Machine-learning estimates, not calculations

When migration of the sulfur interstitial in hexagonal lanthanum oxide (P$\bar{3}$m1) (neutral) is calculated with surrogate DFT-HSE06, the migration barrier is 0.94 eV.
We ran ML-estimated DFT-r2SCAN on W migration by the interstitial mechanism in ZrO2 (P21/c) (monoclinic, charge 0) and found that its migration barrier is 2.74 eV.
When H migration by the interstitial mechanism in MoS2 (P63/mmc) (bulk 2H, charge -1) is calculated with estimated DFT-r2SCAN, the migration barrier is 0.75 eV.
When migration of the calcium interstitial in zinc-blende aluminum arsenide (F$\bar{4}$3m) (+2 charge state) is calculated with ML-DFT-HSE06, the migration barrier is 1.55 eV.
We ran ML-estimated DFT-HSE06 on migration of the carbon interstitial in monoclinic hafnium oxide (P2$_{1}$/c) (+2 charge state) and found that its migration barrier is 1.44 eV.
When migration of the indium interstitial in 3C-silicon carbide (F$\bar{4}$3m) (+3 charge state) is calculated with ML-DFT-r2SCAN, the migration barrier is 3.01 eV.
When diffusion of the Cl$_\text{P}$-Vac$_\text{P}$ complex in zinc-blende indium phosphide (F$\bar{4}$3m) (-1 charge state) is calculated with surrogate DFT-r2SCAN, the migration barrier is 2.26 eV.
We ran surrogate DFT-r2SCAN on S migration by the vacancy mechanism in BeO (P63mc) (wurtzite, on O's site, paired with a vacancy of O, charge +2) and found that its migration barrier is 2.66 eV.